1. La5B2O2N4 (P-6): ML-r²SCAN predicted electronic band gap 0.0 eV
2. La2Sn5/3C-SiC(001) Schottky contact: ML-r²SCAN with HSE06 band edges (remark: this method failed a lab check) n-type SBH 0.4 eV
3. As2Te2O9 (Cc): ML-r²SCAN direction-averaged coefficient of linear thermal expansion (CLTE) at 300 K 8 ppm/K
4. Mg2Sc3CrS8 (magnesium scandium chromium sulfide) (C2/m): ML-HSE predicted electronic band gap 2.5 eV
5. amorphous S48Se30Ge22: ML-HSE (remark: a learned potential made the glass) predicted energy gap excluding band tails 2.8 eV
6. half-Heusler TaRuSb, Te_Sb defect: ML-r²SCAN with HSE06 band edges (remark: further charges may be stable) E(0/+) - E_VBM 1.3 eV
7. LiAlSiC2 (P2_1/c), H_i defect: an ML model of the study of a defect (r²SCAN, against HSE06's band edges) (remark: further charges may be stable) energy of formation of the defect with the Fermi energy at the gap centre, in the growth limit that favours it 1.6 eV
8. CsRb12Zr4CuSe15 (P-1): ML-r²SCAN+rVV10 effective hole mass 22 m_e
9. I41md NbAs(001) on Fm-3m BaO(100): ML-r²SCAN+rVV10 with HSE06 band edges (remark: this method failed a lab check) n-type SBH 0.1 eV
10. Zn4GaAlAs2Se4 (C2): ML-r²SCAN ε_elec from r2SCAN 7.4
11. Cu2FeO4 (copper iron oxide) (Imma), iron vacancy migration, ion charge: 1, path: the easiest: ML-r²SCAN on a learned potential's paths diffusion energy barrier 1.3 eV
12. SnV4O12 (tin vanadium oxide) (Amm2): ML-PBEsol+U ε_∞ 4.1
13. Ca(001) in contact with RuSi(110): ML-r²SCAN+rVV10 (remark: this method failed a lab check) work of separation (WoS) 2.2 J/m^2
14. P-3m1 MgI2(0001) on I4/mmm Ca4Sb2O(001): ML-r²SCAN+rVV10 with HSE06 band edges barrier height for holes going from MgI2 to Ca4Sb2O -3.1 eV
15. crystalline AlW in contact with Al2O3: ML-r²SCAN (remark: a learned potential made the glass; this method failed a lab check) WF_eff 3.9 eV
16. KCaBO3 (C2/c): ML-r²SCAN static ε_r 8